Values estimated by a neural network for possibly hypothetical materials (not first-principles results).

formula & symmetry & case & functional & remark & result \\
\hline
a-HfO2 with a largely disordered La3Ti metal gate & - & - & ML-r2SCAN & a learned potential made the glass & unrelaxed work of separation 3.68 J/m² \\
interface between a-Ta0.8V0.2O2.5 and GaN & - & - & ML-r²SCAN with hybrid band edges & a learned potential made the glass; this method failed a lab check & electron barrier 1.00 eV \\
Pd(111) on Sb2O3(100) (valentinite structure) & - & - & ML-r²SCAN+rVV10 & this method failed a lab check & work of separation 0.99 J/m² \\
cesium tetrabromozincate (Cs2ZnBr4) & P2_1, no. 4 & - & ML-r²SCAN+rVV10 & - & bulk modulus 12.7 GPa \\
double-layer WSe2 & - & - & ML-r²SCAN+rVV10 & this method failed a lab check & work of separation 0.350 J/m² \\
CuMg2AlSe4 & Pmn2_1, no. 31 & interchange of one Se atom and one Mg atom, charge: 0 & ML-r2SCAN & - & energy to exchange two nearby atoms 3.93 eV \\
W2MoGa & P4/nmm & - & ML-r2SCAN & - & plasma frequency 3.93 eV \\
(011) LiNi2F8 surface & P2_1/c, no. 14 & from the bulk band edges & ML-r2SCAN & - & ionization potential 9.85 eV \\
InAsP (P content 50%)/Al0.625Ga0.375As0.4375Sb0.5625 on In0.75Al0.25As(001) & - & - & ML-HSE06+SOC & this method failed a lab check & hole barrier from the first layer into the second -0.34 eV \\
(110) Sc2Rh5GeB2 surface & P4/mbm, no. 127 & - & ML-r2SCAN & - & surface energy 2.07 J/m² \\
(101) La5Ru2Bi surface & I4/mcm, no. 140 & - & ML-r²SCAN+rVV10 & - & surface energy 0.89 J/m² \\
Cmc21 BaZnF4(110) on I-42m Cu2ZnGeS4(001) & - & - & ML-r²SCAN+rVV10 & this method failed a lab check & work of separation 0.56 J/m² \\
MAX-phase Ti2AlN (10-10)/mullite-type Bi2Al4O9 (010) stack & - & - & ML-r²SCAN+rVV10 & this method failed a lab check & work of separation 1.27 J/m² \\
La3Rh2Pt & R3m, no. 160 & - & ML-r2SCAN & - & estimated band gap 0.00 eV \\
RbSr4SiAsAu & C2/c & (11-1) surface & ML-r²SCAN+rVV10 & - & surface energy 0.48 J/m² \\
diiron boride (Fe2B) & I4/mcm, no. 140 & V_Fe migration, path: the easiest & ML-r²SCAN on a learned potential's paths & - & migration barrier 1.33 eV \\
a-Ge0.43As0.26Te0.22S0.09 & - & - & ML-r2SCAN & a learned potential made the glass & static dielectric constant 23.8 \\
Ba3Na3Si11Ag18Pt10 & P2/m & (11-5) surface & ML-r2SCAN & - & work function 3.88 eV \\
TaSi2/diamond (110) interface & - & - & ML-r2SCAN & - & interface energy 4.23 J/m² \\
Y2NiSiO6 & Pca21 & - & ML-r²SCAN+U & - & mean electron effective mass 13.0 electron masses \\
sodium niobate (NaNbO3) & Cm, no. 8 & vacancy on the sodium sublattice & ML-HSE06 & further charges may be stable & transition level above valence band (0/-1) 0.70 eV \\
a-SiO2/a-HfO2 (oxide layer: 50% Sm + 50% Tc) & - & - & ML-r2SCAN & a learned potential made the glass; this method failed a lab check; the HfO2 is largely crystalline & threshold shift -0.360 V \\
BaGa2Si2O8 & P2_1/c, no. 14 & antimony at the silicon position & ML-r²SCAN with HSE06 band edges & further charges may be stable & transition level above valence band (0/-1) 3.94 eV \\
LaAl(CN2)3 & R3c, no. 161 & - & ML-r2SCAN & - & static dielectric constant 9.7 \\
tetragonal Cs2HgO2 (001)/cubic C (111) stack & - & - & ML-r²SCAN+rVV10 & this method failed a lab check & work of separation 0.51 J/m² \\
Ti dissolved in Ni at 600 K & - & - & ML-r2SCAN & - & free energy of segregation to grain boundaries -0.40 eV \\
KRhTiGeO6 & C222_1, no. 20 & - & ML-r2SCAN & - & electronic permittivity 4.12 \\
I41/a BaMoO4(101) on Pbcn Rh2O3(100) & - & - & ML-r²SCAN+rVV10 with HSE06 band edges & - & valence offset (film less substrate) -2.62 eV \\
amorphous Sn47Al26In17Zn10 oxide & - & - & ML-r²SCAN+rVV10 & a learned potential made the glass & Young's modulus 130 GPa \\
MgSSe (Se content 68.75%)/InAsP (P content 93.75%) on GaAs0.0625Sb0.9375(001) & - & - & ML-HSE06+SOC & this method failed a lab check & electron barrier from the first layer into the second -0.93 eV \\
SbAsSe4 & P2_1, no. 4 & - & ML-r²SCAN+rVV10 & - & hole mass 0.98 m_e \\
Ta5Mg3 & P-4m2, no. 115 & - & ML-r2SCAN & - & shear modulus 46.8 GPa \\